Q: What does ML-r2SCAN meta-GGA give for La6Al3Cu2Sn [Cmcm]?
A: The intraband plasma frequency is 1.9 eV.

Task: estimate the ML-r2SCAN meta-GGA result for ThAl₆Zn₁₅Si₃Os [P3m1].
Answer: intraband plasma frequency 3.4 eV

Q: What does ML-r2SCAN meta-GGA give for Y₂Zn₂Ga [Im-3]?
A: The intraband plasma frequency is 3.2 eV.

Task: estimate the ML-r2SCAN meta-GGA result for Ba5BiPd6Au7 [R-3m].
Answer: intraband plasma frequency 2.4 eV

Q: What does ML-r2SCAN meta-GGA give for Sr₃Mg₃InCu₂ [P-62m]?
A: The intraband plasma frequency is 3.7 eV.

Q: What does ML-r2SCAN+rVV10, from the Fermi surface give for BaNaGaGe2 [Pm]?
A: The average unscreened plasma frequency is 2.2 eV.

Task: estimate the ML-r2SCAN meta-GGA result for Ta₄Fe₅Zn [P4/mmm].
Answer: intraband plasma frequency 2.8 eV

Q: What does ML-r2SCAN meta-GGA give for Y₆MgRh₂ [Immm]?
A: The intraband plasma frequency is 1.6 eV.

Task: estimate the ML-r2SCAN meta-GGA result for SrFeCuAs₂ [I-4m2].
Answer: intraband plasma frequency 1.7 eV

Q: What does ML-r2SCAN meta-GGA give for Ca8Ni5Sb [I-4]?
A: The intraband plasma frequency is 1.9 eV.

Task: estimate the ML-r2SCAN meta-GGA result for Mn₂PtAl [F-43m].
Answer: intraband plasma frequency 4.2 eV

Q: What does ML-r2SCAN meta-GGA give for Pd₂HfGa [P6₃/mmc]?
A: The intraband plasma frequency is 4.7 eV.